ML estimates for real and hypothetical materials

Formula, Space group, Method, Plasmonic figure of merit −ε′/ε″ at 633 nm
NaSr3Ti2V2N8, #99, ML-r2SCAN meta-GGA, 0.00
Sc2MgHf, #123, ML-r2SCAN meta-GGA, 0.26